# Output of a DFT surrogate

We ran ML-r2SCAN+rVV10 with HSE06 band edges on monolayer Bi2Te3 on Zn(0001) (remark: this method failed a lab check) and found that its electron barrier is -0.67 eV.

We ran ML-r2SCAN+rVV10 with HSE06 band edges on monolayer Bi2Se3 supported on Ta(111) (remark: this method failed a lab check) and found that its electron barrier is -0.42 eV.

We ran ML-r2SCAN+rVV10 with HSE06 band edges on monolayer GeS supported on Al(110) (remark: this method failed a lab check) and found that its electron barrier is 0.88 eV.

When monolayer WSSe (Se side down) supported on Ru(10-11) is calculated with ML-r2SCAN+rVV10 with HSE06 band edges (remark: this method failed a lab check), the electron barrier is 1.02 eV.

We ran ML-r2SCAN+rVV10 with HSE06 band edges on monolayer SnSe on Al(110) (remark: this method failed a lab check) and found that its electron barrier is 0.58 eV.

When monolayer GaTe supported on Pb(100) is calculated with ML-r2SCAN+rVV10 with HSE06 band edges (remark: this method failed a lab check), the electron barrier is 0.49 eV.

We ran ML-r2SCAN+rVV10 with HSE06 band edges on monolayer PtS2 supported on VSe2 (remark: this method failed a lab check) and found that its electron barrier is 0.94 eV.

When monolayer BiOBr supported on ZrTe2 is calculated with ML-r2SCAN+rVV10 with HSE06 band edges (remark: this method failed a lab check), the electron barrier is 0.13 eV.

We ran ML-r2SCAN+rVV10 with HSE06 band edges on monolayer ZrNCl supported on TiS2 (remark: this method failed a lab check) and found that its electron barrier is 1.37 eV.

When monolayer SnO supported on MoSi2(110) is calculated with ML-r2SCAN+rVV10 with HSE06 band edges (remark: this method failed a lab check), the electron barrier is 1.62 eV.

We ran ML-r2SCAN+rVV10 with HSE06 band edges on monolayer WSi2N4 on Au(100) (remark: this method failed a lab check) and found that its electron barrier is 1.48 eV.

When monolayer GaS on Os(0001) is calculated with ML-r2SCAN+rVV10 with HSE06 band edges (remark: this method failed a lab check), the electron barrier is 0.78 eV.